# Values estimated by a neural network for possibly hypothetical materials (not simulated directly)

Calculations on the (310) surface of In2AlP3 in Cmc21 (from the bulk band edges) with ML-HSE06 hybrid DFT yield an ionisation energy of 5.78 eV. Calculations on the (0001) surface of Bi2Se2S in P-3m1 (from the bulk band edges) with ML-r²SCAN+rVV10 yield an ionisation energy of 5.85 eV. With ML-HSE06 hybrid DFT, we obtain for the (10-10) surface of FeLaO3 in P63/mmc (from the bulk band edges) an ionisation energy of 5.61 eV. Calculations on K2C2O4 (111) in Pbam (from the bulk band edges) with ML-HSE06 hybrid DFT yield an ionisation energy of 6.35 eV. With ML-r2SCAN meta-GGA, we obtain for In2Ga3O6N (100) in Pmma (from the bulk band edges) an ionisation energy of 6.38 eV. With ML-HSE06 hybrid DFT, we obtain for C8H4FTa2OTl (10-1) in P2_1/c (from the bulk band edges) an ionisation energy of 5.39 eV. With ML-HSE06 hybrid DFT, we obtain for KGd3MgHfO8 (100) in P-42_1m (from the bulk band edges) an ionisation energy of 5.32 eV. Calculations on ScFeO3 (100) in Pnma (from the bulk band edges) with ML-r²SCAN+U yield an ionisation energy of 6.52 eV. With ML-r2SCAN meta-GGA, we obtain for CuGa3In2S2 (001) in P1 (from the bulk band edges) an ionisation energy of 4.68 eV. Calculations on C10H4F2 (110) in P2_1/c (from the bulk band edges) with ML-r²SCAN+rVV10 yield an ionisation energy of 6.13 eV. With ML-r2SCAN meta-GGA, we obtain for the (112) surface of TbGd2Al5Se12 in P-4n2 (from the bulk band edges) (remark: 4f levels left out) an ionisation energy of 6.26 eV. Calculations on Cu2LaSiSe4 (010) in Pmn2_1 (from the bulk band edges) with ML-HSE06 hybrid DFT yield an ionisation energy of 5.50 eV. Calculations on Li2CaP2O7 (011) in P-1 (from the bulk band edges) with ML-r2SCAN meta-GGA yield an ionisation energy of 6.90 eV. With ML-HSE06 hybrid DFT, we obtain for Sn2Er2O7 (11-1) in C2/m (from the bulk band edges) (remark: 4f levels left out) an ionisation energy of 7.95 eV. With ML-r²SCAN+rVV10, we obtain for the (111) surface of Hg3Br2 in Fdd2 (from the bulk band edges) an ionisation energy of 5.86 eV. Calculations on InF3 (010) in Pnma (from the bulk band edges) with ML-r2SCAN meta-GGA yield an ionisation energy of 11.00 eV. Calculations on Hf2MnSnO6 (110) in P2/c (from the bulk band edges) with ML-r2SCAN meta-GGA yield an ionisation energy of 5.05 eV. With ML-HSE06 hybrid DFT, we obtain for MnAsF4 (0001) in R-3m (from the bulk band edges) an ionisation energy of 7.19 eV. With ML-HSE06 hybrid DFT, we obtain for the (001) surface of SrCu2(SeO3)2Br2 in P21 (from the bulk band edges) an ionisation energy of 7.68 eV. Calculations on the (10-11) surface of Pt2Pb(CaO4)2 in R-3m (from the bulk band edges) with ML-r²SCAN+rVV10 yield an ionisation energy of 5.09 eV. With ML-r2SCAN meta-GGA, we obtain for Ac6NpO12 (10-11) in R-3 (from the bulk band edges) an ionisation energy of 4.73 eV. With ML-r²SCAN+rVV10, we obtain for NaHSO4 (011) in P2_1/c (from the bulk band edges) an ionisation energy of 7.76 eV. Calculations on the (10-2) surface of Cs2RbGdF6 in P21/c (from the bulk band edges) with ML-r2SCAN meta-GGA yield an ionisation energy of 6.54 eV. Calculations on UTe4Br5 (-111) in P-1 (from the bulk band edges) with ML-r²SCAN+rVV10 yield an ionisation energy of 5.98 eV. Calculations on the (001) surface of BaAu2O4 in Pmma (from the bulk band edges) with ML-HSE06 hybrid DFT yield an ionisation energy of 6.41 eV. With ML-r2SCAN meta-GGA, we obtain for DyBi2O4I (101) in P4/mmm (from the bulk band edges) (remark: 4f levels left out) an ionisation energy of 5.48 eV. With ML-HSE06 hybrid DFT, we obtain for SrLu2Ta2N6 (101) in I4/mmm (from the bulk band edges) an ionisation energy of 4.21 eV. Calculations on Cs3GaAs2 (10-1) in P2_1/c (from the bulk band edges) with ML-r²SCAN+rVV10 yield an ionisation energy of 2.10 eV. Calculations on the (11-1) surface of CaLaAgSeS2 in P1 (from the bulk band edges) with ML-HSE06 hybrid DFT yield an ionisation energy of 5.70 eV. Calculations on Ba2EuNbO6 (111) in C2/c (from the bulk band edges) with ML-HSE06 hybrid DFT yield an ionisation energy of 5.96 eV. Calculations on MnMg4Te5 (11-20) in R3m (from the bulk band edges) with ML-r²SCAN+rVV10 yield an ionisation energy of 5.86 eV. With ML-r2SCAN meta-GGA, we obtain for Mg3SiO (011) in Imma (from the bulk band edges) an ionisation energy of 3.59 eV.